hexagonal Ti (0001) on a fluorite-type DyH2 (111) substrate was studied in ML-r2SCAN+rVV10 (remark: this method failed a lab check), where its work of separation W_sep equals 2.54 J/m2.
Within ML-DFT (r2SCAN), the interface between Zr3Pt and HfO2, with 7 interfacial O atoms per nm² (remark: a learned potential made the glass) is found to have an unrelaxed interfacial separation energy per unit area of 3.57 J/m2.
tetragonal BeAg2SiTe4 (space group I-42m) was studied in ML-HSEsol, where its optical dielectric constant equals 8.3.
ZrW2 on c-BN(110) was studied in ML-r2SCAN with HSE06 band edges (remark: this method failed a lab check), where its n-SBH equals 3.19 eV.